Values estimated by a neural network (not first-principles results):

Calculations on glassy Ge29Sn33Te38 with ML-r2SCAN+rVV10 (remark: a learned potential made the glass) yield an energy of formation ΔEf of 0.0 eV per atom.
Calculations on melt-quenched amorphous Ni56Si37W7 with ML-r²SCAN (remark: a learned potential made the glass) yield an energy of formation ΔEf of -0.3 eV per atom.
With ML-r2SCAN+rVV10, we obtain for glassy Ga0.44Sn0.34Al0.22O1.67 (remark: a learned potential made the glass) an energy of formation ΔEf of -2.1 eV per atom.
With ML-r2SCAN+rVV10, we obtain for amorphous Ge12Sb7Te37Se44 (remark: a learned potential made the glass) an energy of formation ΔEf of 0.0 eV per atom.
Calculations on glassy Al0.58Ti0.33Sc0.09O1.665 with ML-r2SCAN+rVV10 (remark: a learned potential made the glass) yield an energy of formation ΔEf of -3.3 eV per atom.
With ML-r²SCAN, we obtain for melt-quenched amorphous B21C7Co72 (remark: a learned potential made the glass) an energy of formation ΔEf of 0.1 eV per atom.
With ML-r2SCAN+rVV10, we obtain for glassy Si0.75Al0.25O1.875 (remark: a learned potential made the glass) an energy of formation ΔEf of -3.0 eV per atom.
Calculations on melt-quenched amorphous Al15B20Fe65 with ML-r²SCAN (remark: a learned potential made the glass) yield an energy of formation ΔEf of 0.0 eV per atom.
Calculations on glassy Ge38Sb32Se30 with ML-r2SCAN+rVV10 (remark: a learned potential made the glass) yield an energy of formation ΔEf of 0.0 eV per atom.
With ML-r2SCAN+rVV10, we obtain for glassy Zn0.49In0.2Sn0.16W0.15O1.56 (remark: a learned potential made the glass) an energy of formation ΔEf of -1.8 eV per atom.
Calculations on glassy Zr0.58W0.42O2.42 with ML-r2SCAN+rVV10 (remark: a learned potential made the glass) yield an energy of formation ΔEf of -3.0 eV per atom.
With ML-r2SCAN+rVV10, we obtain for glassy As24Ge23S53 (remark: a learned potential made the glass) an energy of formation ΔEf of -0.2 eV per atom.
With ML-r2SCAN+rVV10, we obtain for glassy In0.65Ga0.18Sn0.11W0.06O1.645 (remark: a learned potential made the glass) an energy of formation ΔEf of -1.9 eV per atom.
With ML-r2SCAN+rVV10, we obtain for glassy Y0.7Hf0.19Ta0.11O1.705 (remark: a learned potential made the glass) an energy of formation ΔEf of -3.7 eV per atom.
Calculations on glassy Ge9Pd33S51Se7 with ML-r2SCAN+rVV10 (remark: a learned potential made the glass) yield an energy of formation ΔEf of -0.3 eV per atom.
With ML-r2SCAN+rVV10, we obtain for glassy La0.54Al0.28Si0.18O1.59 (remark: a learned potential made the glass) an energy of formation ΔEf of -3.5 eV per atom.
Calculations on amorphous Hf59Ta33Sc8 oxide with ML-r2SCAN+rVV10 (remark: a learned potential made the glass) yield an energy of formation ΔEf of -3.5 eV per atom.
Calculations on melt-quenched amorphous Co13Fe68Nb12Zr7 with ML-r²SCAN (remark: a learned potential made the glass) yield an energy of formation ΔEf of 0.1 eV per atom.
With ML-r2SCAN+rVV10, we obtain for amorphous Zr52La38Co10 oxide (remark: a learned potential made the glass) an energy of formation ΔEf of -3.6 eV per atom.
Calculations on amorphous Hf21In20Se53Te6 with ML-r2SCAN+rVV10 (remark: a learned potential made the glass) yield an energy of formation ΔEf of -1.0 eV per atom.
Calculations on glassy SiMgOxNy (Si:Mg = 66:34, O:N = 73:27) with ML-r2SCAN+rVV10 (remark: a learned potential made the glass) yield an energy of formation ΔEf of -2.4 eV per atom.
Calculations on glassy Ti0.58Te0.42O2 with ML-r2SCAN+rVV10 (remark: a learned potential made the glass) yield an energy of formation ΔEf of -2.4 eV per atom.
With ML-r2SCAN+rVV10, we obtain for (SiO₂)₀.₇₆₅(B₂O₃)₀.₁₃(Na₂O)₀.₀₆₈(La₂O₃)₀.₀₃₇ glass (remark: a learned potential made the glass) an energy of formation ΔEf of -2.9 eV per atom.
With ML-r2SCAN+rVV10, we obtain for glassy In0.59P0.16Mg0.16Zn0.09O1.535 (remark: a learned potential made the glass) an energy of formation ΔEf of -2.1 eV per atom.
With ML-r²SCAN, we obtain for melt-quenched amorphous Co6Fe16Ta5Zr73 (remark: a learned potential made the glass) an energy of formation ΔEf of 0.1 eV per atom.
With ML-r2SCAN+rVV10, we obtain for glassy Sb52Se43Sn5 (remark: a learned potential made the glass) an energy of formation ΔEf of -0.1 eV per atom.
Calculations on amorphous Co47Ca34B19 with ML-r²SCAN (remark: a learned potential made the glass) yield an energy of formation ΔEf of 0.0 eV per atom.
Calculations on glassy In7Si12Te81 with ML-r2SCAN+rVV10 (remark: a learned potential made the glass) yield an energy of formation ΔEf of 0.0 eV per atom.
Calculations on melt-quenched amorphous Co47Fe18Nb23Ta12 with ML-r²SCAN (remark: a learned potential made the glass) yield an energy of formation ΔEf of 0.1 eV per atom.
With ML-r2SCAN+rVV10, we obtain for glassy Ti0.42La0.31Nb0.27O1.98 (remark: a learned potential made the glass) an energy of formation ΔEf of -3.4 eV per atom.
With ML-r2SCAN+rVV10, we obtain for amorphous Al51Co49 oxide (remark: a learned potential made the glass) an energy of formation ΔEf of -2.5 eV per atom.
With ML-r2SCAN+rVV10, we obtain for glassy Si0.63Al0.17Sr0.12B0.08O1.755 (remark: a learned potential made the glass) an energy of formation ΔEf of -3.0 eV per atom.